aluminum phosphide (111)B (F-43m) with an yttrium orthosilicate (10-1) (C2/c) overlayer, coincidence cell 3 / ML-r2SCAN+rVV10 with HSE06 band edges / Ev(Y2SiO5) - Ev(AlP) -2.9 eV
hafnium oxide (001) (Pbca) with a strontium tungstate (112) (I4_1/a) overlayer / ML-r2SCAN+rVV10 with HSE06 band edges / Ev(SrWO4) - Ev(HfO2) -0.2 eV
zinc selenide (110) (F-43m) with a RbErS2(10-14) (R-3m) overlayer / ML-r2SCAN+rVV10 with HSE06 band edges (remark: 4f levels left out) / Ev(RbErS2) - Ev(ZnSe) -0.3 eV
barium metasilicate (001) (P2_12_12_1) with a Ca3GeO(121) (Imma) overlayer / ML-r2SCAN+rVV10 with HSE06 band edges / Ev(Ca3GeO) - Ev(BaSiO3) 5.6 eV
Fm-3m LiBr(100) on P63/mmc WSe2(0001) / ML-r2SCAN+rVV10 with HSE06 band edges / Ev(LiBr) - Ev(WSe2) -2.0 eV
lead titanate (110) (Pm-3m) with a zinc aluminate (111) (Fd-3m) overlayer, coincidence cell 2 / ML-r2SCAN+rVV10 with HSE06 band edges / Ev(ZnAl2O4) - Ev(PbTiO3) -0.9 eV
cadmium germanium arsenide (100) (I-42d) with a calcium titanate (010) (Pnma) overlayer / ML-r2SCAN+rVV10 with HSE06 band edges / Ev(CaTiO3) - Ev(CdGeAs2) -3.0 eV
InGaO3(10-12) (P6_3/mmc) with an InGaSb2(001) (P-4m2) [zincblende (100)] overlayer / ML-r2SCAN+rVV10 with HSE06 band edges / Ev(InGaSb2) - Ev(InGaO3) 3.8 eV
barium dititanate (10-1) (C2) with a hafnium trisulfide (001) (P2_1/m) overlayer / ML-r2SCAN+rVV10 with HSE06 band edges / Ev(HfS3) - Ev(BaTi2O5) 0.2 eV
R-3m KPrTe2(0001) on P-3m1 Nd2O3(0001) / ML-r2SCAN+rVV10 with HSE06 band edges (remark: 4f levels left out) / Ev(KPrTe2) - Ev(Nd2O3) 4.0 eV
iron borate (0001) (R-3c) with an yttrium pyrogermanate (100) (P4_32_12) overlayer / ML-r2SCAN+rVV10 with HSE06 band edges / Ev(Y2Ge2O7) - Ev(FeBO3) -0.6 eV
Fm-3m CaF2(111) on F-43m InP(111)A, fit 2 / ML-r2SCAN+rVV10 with HSE06 band edges / Ev(CaF2) - Ev(InP) -5.5 eV